Machine-learning estimates, not calculations

Task: estimate the estimated HSE06 result for a complex of B at a Si site and Cl on the Si site in 4H-SiC.
Answer: neutral complex dissociation energy 2.73 eV

Q: What does ML-HSE06 give for substitutional W on the Hf site adjacent to interstitial Li in monoclinic HfO2?
A: The binding energy at E_F = the host's own trapped hole's level is -0.2 eV.